| crystal | space group | system | method | remark | result |
|---|---|---|---|---|---|
| CdTe–Hg0.375Cd0.625Se0.5625Te0.4375 heterointerface on CdSe0.5Te0.5(001) | - | - | ML-HSE06 with spin–orbit coupling | this method failed a lab check | electron barrier from the first layer into the second -0.86 eV |
| zinc-blende AlSb(100) with a tetragonal Zr5Te4(100) overlayer | - | - | ML-r²SCAN+rVV10 with HSE06 band edges | this method failed a lab check | electron barrier 0.94 eV |
| Cd8Zn3TcTe12 | P1 | - | ML-r²SCAN+rVV10 | - | shear modulus 15.1 GPa |
| NaTa0.5Sb0.5O3/SrZrO3 on KTaO3(001) | - | - | an ML model of a dielectric-dependent hybrid with spin–orbit coupling | this method failed a lab check | hole barrier from the first layer into the second -0.05 eV |
| MnCr5FeP2O15 | Pm | - | ML-r²SCAN+U | - | shear modulus 84 GPa |
| Pt3Sn2 | Pnma | - | ML-DFT (r2SCAN) | - | resistivity at 300 K 24.6 μΩ cm |
| Cu3Au(111) deposited on HfSiO4(100) | - | - | ML-r²SCAN+rVV10 with HSE06 band edges | - | electron barrier 2.75 eV |
| Ba2HgHfS5 | Cmc21 | (130) slab | ML-DFT (r2SCAN) | - | surface energy 0.48 J/m² |
| YZn4Ni8Sn2Pt | P4/mmm | - | ML-DFT (PBEsol) | - | bulk modulus 159 GPa |
| Ta3V21Ge8B8 | Cmcm | - | ML-DFT (r2SCAN) | - | plasma frequency 2.17 eV |
| PtBi on an AlGaN2(000-1) substrate | - | - | ML-DFT (r2SCAN) | - | interface energy 2.05 J/m² |
| TiV2O7 | Pa-3 | W at the vanadium position | an ML model of the study of a defect (r²SCAN, against HSE06's band edges, with one trapped carrier's self-interaction removed) | further charges may be stable | defect's formation energy in mid-gap, under the growth that favours it -0.76 eV |